Crystal  Symmetry  Functional  Volume-normalized absorption cross section of a small nanosphere in water (400–700 nm) [μm²/μm³]
HfPdTe  #11  ML-DFT (r2SCAN)  10.6